Estimated by a model fitted to DFT

{"formula": "orthorhombic AlGaN₂(100) [wurtzite (11-20)]/rhombohedral MgPdF₆(011̄2)", "xc": "estimated r²SCAN+rVV10", "interface separation energy [J m⁻²]": 2.2}
{"formula": "trigonal AgScSe₂(101̄0)/triclinic HfZrO₄(101) [baddeleyite (-101)]", "xc": "estimated r²SCAN+rVV10", "interface separation energy [J m⁻²]": 1.4}
{"formula": "Fm-3m Pd(100) on P-31m Ta2N(11-2-1)", "xc": "estimated r²SCAN+rVV10", "interface separation energy [J m⁻²]": 4.8}
{"formula": "cubic YPt₃(110)/tetragonal Hf₃Si₂(110)", "xc": "estimated r²SCAN+rVV10", "interface separation energy [J m⁻²]": 5.7}
{"formula": "tetragonal CuAl₂(101)/trigonal Ta₂C(011̄1)", "xc": "estimated r²SCAN+rVV10", "interface separation energy [J m⁻²]": 3.1}
{"formula": "tetragonal NbP(001)/hexagonal Hf(0001)", "xc": "estimated r²SCAN+rVV10", "interface separation energy [J m⁻²]": 4.5}
{"formula": "trigonal CaMg₂N₂(0001)/tetragonal CdAs₂(100)", "xc": "estimated r²SCAN+rVV10", "interface separation energy [J m⁻²]": 0.8}
{"formula": "cubic NiAl(110)/hexagonal ScB₂(0001)", "xc": "estimated r²SCAN+rVV10", "interface separation energy [J m⁻²]": 4.1}
{"formula": "orthorhombic K₂Se₃(110)/trigonal SnS₂(0001)", "xc": "estimated r²SCAN+rVV10", "interface separation energy [J m⁻²]": 0.3}
{"formula": "orthorhombic ScAlO₃(100)/orthorhombic perovskite BaTiO₃(010)", "xc": "estimated r²SCAN+rVV10", "interface separation energy [J m⁻²]": 1.6}
{"formula": "cubic HfN(100)/wolframite-type InNbO₄(010)", "xc": "estimated r²SCAN+rVV10", "remark": "this method failed a lab check: work of separation", "interface separation energy [J m⁻²]": 2.6}
{"formula": "cubic BaZrO₃(110)/tetragonal LaOCl(001)", "xc": "estimated r²SCAN+rVV10", "interface separation energy [J m⁻²]": 0.6}
{"formula": "trigonal SrMg₂N₂(101̄1)/cubic Si(100)", "xc": "estimated r²SCAN+rVV10", "interface separation energy [J m⁻²]": 1.3}
{"formula": "cubic HfN(100)/scheelite-type SrZnF₄(001)", "xc": "estimated r²SCAN+rVV10", "remark": "this method failed a lab check: work of separation", "interface separation energy [J m⁻²]": 1.8}
{"formula": "C2/c ZrMo2O8(001) on Pnma LaRhO3(001)", "xc": "estimated r²SCAN+rVV10", "interface separation energy [J m⁻²]": 1.4}
{"formula": "cubic FeRh(100)/trigonal La₂O₃(011̄1)", "xc": "estimated r²SCAN+rVV10", "remark": "this method failed a lab check: work of separation", "interface separation energy [J m⁻²]": 1.8}
{"formula": "P42/mnm MgH2(110) on F-43m AlSb(100)", "xc": "estimated r²SCAN+rVV10", "interface separation energy [J m⁻²]": 0.9}
{"formula": "orthorhombic MgB₄(100)/hexagonal LaSeF(0001)", "xc": "estimated r²SCAN+rVV10", "interface separation energy [J m⁻²]": 1.1}
{"formula": "anti-ThCr2Si2-type La₂BiO₂(101)/cubic ScSb(100)", "xc": "estimated r²SCAN+rVV10", "interface separation energy [J m⁻²]": 0.9}
{"formula": "hexagonal Ti(0001)/tetragonal ZrSiS(001)", "xc": "estimated r²SCAN+rVV10", "interface separation energy [J m⁻²]": 3}
{"formula": "α-V₃S(110)/NaCl-type NaI(100)", "xc": "estimated r²SCAN+rVV10", "remark": "this method failed a lab check: work of separation", "interface separation energy [J m⁻²]": 0.5}
{"formula": "Pmn21 WTe2(001) on P42/mnm MoO2(101)", "xc": "estimated r²SCAN+rVV10", "interface separation energy [J m⁻²]": 0.6}
{"formula": "hexagonal NiSb(0001)/orthorhombic YCrO₃(110)", "xc": "estimated r²SCAN+rVV10", "remark": "this method failed a lab check: work of separation", "interface separation energy [J m⁻²]": 1.9}
{"formula": "hexagonal Ti(101̄1)/hexagonal Ti₂GaC(0001)", "xc": "estimated r²SCAN+rVV10", "interface separation energy [J m⁻²]": 4.2}